Values estimated by a neural network for materials that may not exist:

1. Fm-3m CeO2(111) on Fm-3m KCl(100): ML-r²SCAN+rVV10 with HSE06 band edges valence band offset (CeO2 relative to KCl) 0.42 eV
2. Immm RbO(011) on Immm LiC(101): ML-r²SCAN+rVV10 with HSE06 band edges valence band offset (RbO relative to LiC) 2.86 eV
3. HfSe2 (0001) on a LaNbO4 (22-1) substrate: ML-r²SCAN+rVV10 with HSE06 band edges valence band offset (HfSe2 relative to LaNbO4) 2.01 eV
4. ε-GaSe (0001) on a Ge (111) substrate: ML-r²SCAN+rVV10 with HSE06 band edges valence band offset (GaSe relative to Ge) -0.94 eV
5. AlP (110) on an YCuO2 (10-10) substrate: ML-r²SCAN+rVV10 with HSE06 band edges valence band offset (AlP relative to YCuO2) 0.77 eV
6. Ia-3 AgSbF6(100) on P4/nmm NdOCl(001): ML-r²SCAN+rVV10 with HSE06 band edges (remark: 4f levels left out) valence band offset (AgSbF6 relative to NdOCl) -0.57 eV
7. TaRuSb (110) on a Si (110) substrate: ML-r²SCAN+rVV10 with HSE06 band edges valence band offset (TaRuSb relative to Si) -0.16 eV
8. Cmc21 Si2N2O(110) on Pbam PbZrO3(001): ML-r²SCAN+rVV10 with HSE06 band edges valence band offset (Si2N2O relative to PbZrO3) -0.06 eV
9. I4/mcm SrS2(112) on Pnma Sr2Ge(100): ML-r²SCAN+rVV10 with HSE06 band edges valence band offset (SrS2 relative to Sr2Ge) -1.27 eV
10. K3OI (100) on a Bi2In4S9 (001) substrate: ML-r²SCAN+rVV10 with HSE06 band edges valence band offset (K3OI relative to Bi2In4S9) 0.34 eV
11. Fm-3m CaSe(100) on P42/nmc ZrO2(100): ML-r²SCAN+rVV10 with HSE06 band edges valence band offset (CaSe relative to ZrO2) 2.69 eV
12. BeO (0001)A on a GeS (100) substrate: ML-r²SCAN+rVV10 with HSE06 band edges valence band offset (BeO relative to GeS) -3.68 eV
13. P63/mmc MoSe2(0001) on Cmce Bi2TeO6(010): ML-r²SCAN+rVV10 with HSE06 band edges valence band offset (MoSe2 relative to Bi2TeO6) 2.04 eV
14. BaO (100) on a Sr2PdO3 (001) substrate: ML-r²SCAN+rVV10 with HSE06 band edges valence band offset (BaO relative to Sr2PdO3) -0.25 eV
15. AgGaSe2 (110) on a HfO2 (010) (Pbca) substrate: ML-r²SCAN+rVV10 with HSE06 band edges valence band offset (AgGaSe2 relative to HfO2) 3.07 eV
16. Ge4As2Te7 (0001) on a TeO2 (110) substrate: ML-r²SCAN+rVV10 with HSE06 band edges valence band offset (Ge4As2Te7 relative to TeO2) 1.69 eV
17. R3m Sb2TeSe2(0001) on P41212 SiO2(101): ML-r²SCAN+rVV10 with HSE06 band edges valence band offset (Sb2TeSe2 relative to SiO2) 3.90 eV
18. K3AuO (110) on a GaSb (110) substrate: ML-r²SCAN+rVV10 with HSE06 band edges valence band offset (K3AuO relative to GaSb) -0.21 eV
19. LaCrO3 (100) on a FeSi (110) substrate: ML-r²SCAN+rVV10 with HSE06 band edges valence band offset (LaCrO3 relative to FeSi) -2.08 eV
20. P63mc AlN(10-10) on Pca21 ZrO2(100): ML-r²SCAN+rVV10 with HSE06 band edges valence band offset (AlN relative to ZrO2) 1.52 eV
21. LaBr3 (10-10) on a trigonal La2O3 (0001) substrate: ML-r²SCAN+rVV10 with HSE06 band edges valence band offset (LaBr3 relative to La2O3) -1.11 eV
22. Fm-3m CaTe(100) on P21/c La2Si2O7(011): ML-r²SCAN+rVV10 with HSE06 band edges valence band offset (CaTe relative to La2Si2O7) 3.08 eV
23. LiF (100) on an AlNbO4 (001) substrate: ML-r²SCAN+rVV10 with HSE06 band edges valence band offset (LiF relative to AlNbO4) -2.22 eV
24. SrCl2 (110) on an AgAlSe2 (101) substrate: ML-r²SCAN+rVV10 with HSE06 band edges valence band offset (SrCl2 relative to AgAlSe2) -2.54 eV
25. ferroelectric orthorhombic ZrO2 (100) on a ZrCl2 (0001) substrate: ML-r²SCAN+rVV10 with HSE06 band edges valence band offset (ZrO2 relative to ZrCl2) -3.69 eV
26. BaSrTi2O6 (110) [perovskite (100)] on a ZnAl2Te4 (100) substrate: ML-r²SCAN+rVV10 with HSE06 band edges valence band offset (BaSrTi2O6 relative to ZnAl2Te4) -0.14 eV
27. InAs (111)A on a CdTe (111)B substrate: ML-r²SCAN+rVV10 with HSE06 band edges valence band offset (InAs relative to CdTe) 0.42 eV
28. PbTi3O7 (100) on a PbZrO3 (100) substrate: ML-r²SCAN+rVV10 with HSE06 band edges valence band offset (PbTi3O7 relative to PbZrO3) -0.57 eV
29. MgSiN2 (010) on a BaNiF6 (10-10) substrate: ML-r²SCAN+rVV10 with HSE06 band edges valence band offset (MgSiN2 relative to BaNiF6) 2.76 eV
30. Pnma GeSe(100) on Fd-3m C(110): ML-r²SCAN+rVV10 with HSE06 band edges valence band offset (GeSe relative to C) 0.53 eV
31. Pa-3 PtAs2(110) on R-3m CaCN2(11-20): ML-r²SCAN+rVV10 with HSE06 band edges valence band offset (PtAs2 relative to CaCN2) 1.47 eV
32. LuPO4 (100) on an orthorhombic BaTiO3 (010) substrate: ML-r²SCAN+rVV10 with HSE06 band edges valence band offset (LuPO4 relative to BaTiO3) -0.76 eV